Rough figures, taken from calculations and perturbed at random

N substituting C and migrating via a C vacancy in the 0 charge state in C (Fd-3m) (diamond-cubic, unpaired electrons: 1) was studied in approximate r2SCAN, where its migration barrier (in all three dimensions) equals 5.9 eV.
Within approximate HSE06, vacancy-mediated F_O (V_O partner) with charge +1 in ZnO (wurtzite) is found to have a migration enthalpy (within the (0 0 1) plane) of 2.67 eV.
La replacing a Hf atom paired with a Si atom occupying a Hf site in HfO2 (Pca21) was studied in approximate HSE06 (remark: some electrons of La_Hf–Si_Hf(-3) may be the host's own), where its association energy for La_Hf(-1) + Si_Hf(-2) → La_Hf–Si_Hf(-3) equals -0.24 eV.
The Cl_O-Ge_Zr complex in monoclinic ZrO2 (P21/c) was studied in approximate HSE06 (remark: Cl_O–Ge_Zr(+5) may not be converged; the host may rearrange around Cl_O–Ge_Zr(+5); the host may rearrange around Cl_O(+3)), where its binding energy associated with Cl_O(+3) + Ge_Zr(+1) + h⁺ → Cl_O–Ge_Zr(+5) equals 0.98 eV.
Within approximate HSE06, Ta on Hf's site next to a vacancy of Zr in HfZrO4 (Pc) (an ordered alloy) (remark: the host may rearrange around Ta_Hf–v_Zr(0); Ta_Hf–v_Zr can rearrange into a lower defect; v_Zr(0) can rearrange into a lower defect; the host may rearrange around v_Zr(0); v_Zr can rearrange into a lower defect) is found to have a binding energy with pair and constituents neutral of 3.9 eV.
Within approximate r2SCAN, the As_Si–V_Si complex carrying total charge +1 in 3C-SiC (remark: In r2SCAN the search met a form with two or more host atoms on other elements' sites, 2.7 eV under the path's top; The program warned of excitonic_instability at the lowest form or on the highest hop, so an electronic state may not be the lowest; At the highest saddle the closed shell isn't the lowest electronic state; If the spin changes on the way, to 2 unpaired electrons, the barrier in r2SCAN could be as low as 5.59 eV; If the spin changes on the way, to 2 unpaired electrons, the barrier in HSE06 could be as low as 6.25 eV) is found to have a migration barrier (in all three dimensions) of 6.23 eV.
B on interstitial sites in Ti (P63/mmc) (hcp) was studied in approximate r2SCAN, where its activation energy for migration (within the (0 0 1) plane) equals 1.51 eV.
Ga on Si's site next to interstitial H in zinc-blende SiGe (an ordered alloy) was studied in approximate HSE06, where its location of ε(0/-2) above the valence band edge equals 1.44 eV.
Substitutional silicon on the nitrogen sublattice in β-Si3N4 was studied in approximate HSE06, where its transition level above valence band (+1/-1) equals 2.98 eV.
Li on Zn's site next to a vacancy of O in InGaZnO4 (P2/m) (an ordered alloy) was studied in approximate HSE06, where its pair binding energy for a Fermi level at the conduction band's bottom equals 0.15 eV.
Within approximate HSE06, Sc on Al's site next to interstitial N in 2H-AlN is found to have a transition level above valence band (0/-1) of 3.05 eV.
A nearest-neighbor pair of substitutional nitrogen on the oxygen sublattice and indium on the tin site in rutile SnO2 was studied in approximate HSE06 (remark: N_O(+4) may not be converged; the host may rearrange around N_O(+4)), where its binding energy (positive if they attract) (In_Sn(-1) + N_O(+4) → In_Sn–N_O(+3)) equals 2.4 eV.
Within approximate HSE06, silicon replacing a germanium atom next to a missing germanium atom in germanium is found to have a binding energy (positive if they attract) (Fermi level at mid-gap) of 0.1 eV.
The 1NN complex of F occupying one O site with one Y atom in place of a host Ge atom in quartz-type GeO2 was studied in approximate HSE06 (remark: the host may rearrange around F_O–Y_Ge(+2)), where its transition level for +2/+1 relative to the VBM equals 0.63 eV.
Ti occupying one Mg site directly beside a single F atom replacing O in MgO (Fm-3m) was studied in approximate HSE06, where its equilibrium binding energy at mid-gap equals -0.9 eV.
B at a Si site next to a Na_i interstitial in silicon was studied in approximate HSE06, where its Fermi-level-dependent binding energy at mid-gap equals 0.36 eV.
Within approximate HSE06, a nearest-neighbor pair of a missing oxygen atom and an yttrium atom occupying a hafnium site in hafnon, HfSiO4 is found to have a E_B (neutral) of 3.66 eV.
S in interstitial configuration with charge 0 in SnO (P4/nmm) (tetragonal) was studied in approximate r2SCAN, where its migration energy (within the (0 0 1) plane) equals 1.19 eV.
The N-on-O substitution next to an extra H atom between lattice sites in β-Ga2O3 was studied in approximate HSE06, where its ε(+3/+2) − E_V equals 1.49 eV.
Within approximate HSE06, the nearest-neighbour configuration of N occupying one O site and the O monovacancy in A-type La2O3 (remark: N_O–v_O(+7) has rearranged away from the named sites; N_O–v_O(+7) may not be converged; the host may rearrange around N_O(+5); N_O(+5) may not be converged; a level of N_O–v_O may be missing) is found to have a fixed-charge binding energy (q = +7) of -0.72 eV.
The O_N-Si_Ga pair in wurtzite GaN (P63mc) was studied in approximate HSE06, where its binding energy (positive if they attract) (O_N(+1) + Si_Ga(+1) → O_N–Si_Ga(+2)) equals -1.22 eV.
Within approximate HSE06, the Hf_Y substitutional defect with Hf substituting for Y as its nearest neighbour in bixbyite Y2O3 is found to have a 0/-1 level relative to the VBM of 5.12 eV.
Within approximate HSE06, one C atom in place of a host B atom next to a vacancy left by a missing N atom in cubic BN (remark: C_B–v_N can rearrange into a lower defect) is found to have an energy of the +2/+1 transition above the valence band top of 2.2 eV.
Within approximate HSE06, a single Si atom replacing Al with one C atom in place of a host Al atom as its nearest neighbour in α-Al2O3 is found to have a binding energy (positive if they attract) (Fermi level at mid-gap) of 0.46 eV.